{"formula": "Lu₂WO₆", "sg": "P2₁2₁2₁, No. 19", "case": "hydrogen interstitial (Hᵢ)", "xc": "ML-r2SCAN with HSE06 band edges", "remark": "further charges may be stable", "transition level above valence band (+1/0) [eV]": 3.9}
{"formula": "amorphous SiO₂/HfO₂ gate stack with 50% Be–50% Mg oxide dipole layer", "xc": "ML-DFT-r2SCAN", "remark": "a learned potential made the glass; this method failed a lab check; the HfO2 is largely crystalline", "threshold shift [V]": -0.15}
{"formula": "La9Tl3BC2", "sg": "P6/mmm", "case": "(10-10) surface", "xc": "ML-DFT-PBEsol", "surface energy [J/m2]": 0.8}
{"formula": "Gd₂Pt₂O₇", "sg": "Fd3̄m, No. 227", "xc": "ML-DFT-r2SCAN", "hole mass [m_e]": 1.8}